# Surrogate-model predictions for real and hypothetical materials (not calculations)

ML-r2SCAN+rVV10 predicts that the B-terminated TiB2 (0001) (aluminium diboride type)–Bi (0001) interface (remark: this method failed a lab check) has an interfacial work of separation of 1.45 J/m2.
ML-r2SCAN+rVV10 predicts that the SnO2 (110) (rutile type)–Na (110) interface (remark: this method failed a lab check) has an interfacial work of separation of 1.82 J/m2.
ML-r2SCAN+rVV10 predicts that CuZn(110) on Ga-ended Ti2GaC(0001) (211 MAX structure) (remark: this method failed a lab check) has an interfacial work of separation of 2.66 J/m2.
ML-r2SCAN+rVV10 predicts that the C-terminated Ti3AlC (111) (antiperovskite type)–Sn (100) interface (remark: this method failed a lab check) has an interfacial work of separation of 2.23 J/m2.
ML-r2SCAN+rVV10 predicts that Ta(110) on Ga-ended Ti2GaC(0001) (211 MAX structure) (remark: this method failed a lab check) has an interfacial work of separation of 4.22 J/m2.
ML-r2SCAN+rVV10 gives the AlPO4 (10−12) (berlinite type)–Ga (010) interface (remark: this method failed a lab check) an interfacial work of separation of 0.42 J/m2.
ML-r2SCAN+rVV10 gives the Ru-terminated RuSi (111) (caesium chloride type)–Pt (111) interface (remark: this method failed a lab check) an interfacial work of separation of 3.97 J/m2.
ML-r2SCAN+rVV10 gives the YVO4 (110) (zircon type)–CuPd (110) interface (remark: this method failed a lab check) an interfacial work of separation of 0.86 J/m2.
ML-r2SCAN+rVV10 predicts that the LiCl (110) (rock salt type)–TiN (001) interface (remark: this method failed a lab check) has an interfacial work of separation of 0.47 J/m2.
ML-r2SCAN+rVV10 gives CuZn(110) on Zr-ended Zr2SnC(0001) (211 MAX structure) (remark: this method failed a lab check) an interfacial work of separation of 3.73 J/m2.
ML-r2SCAN+rVV10 gives the Ti-terminated TiB2 (0001) (aluminium diboride type)–Cd (0001) interface (remark: this method failed a lab check) an interfacial work of separation of 3.02 J/m2.
ML-r2SCAN+rVV10 predicts that the LaGaO3 (120) (orthorhombic perovskite type)–Co (0001) interface (remark: this method failed a lab check) has an interfacial work of separation of 1.47 J/m2.
ML-r2SCAN+rVV10 predicts that the ZnO (11−20) (wurtzite type)–Li (110) interface (remark: this method failed a lab check) has an interfacial work of separation of 1.89 J/m2.
ML-r2SCAN+rVV10 gives the BiOCl (001) (matlockite type)–Ru (0001) interface (remark: this method failed a lab check) an interfacial work of separation of 0.64 J/m2.
ML-r2SCAN+rVV10 predicts that the RuB2 (210) (ruthenium diboride type)–Zr (0001) interface (remark: this method failed a lab check) has an interfacial work of separation of 4.64 J/m2.
ML-r2SCAN+rVV10 predicts that the YF3 (111) (β-YF3 type)–Ir (111) interface (remark: this method failed a lab check) has an interfacial work of separation of 0.63 J/m2.